ML estimates for materials that may not exist (not calculations):

When Co on Zn's site in Cd7ZnTe8 (F-43m) is calculated with ML-r2SCAN+rVV10 with HSE06 band edges (remark: further charges may be stable), the transition level ε(0/−1) measured from the VBM is 1.4 eV.
We ran ML-hybrid DFT (HSE06) on substitutional fluorine on the oxygen site in Li2Mn3GePd9S2O25 (#36) (remark: further charges may be stable) and found that its transition level ε(0/−1) measured from the VBM is 1.4 eV.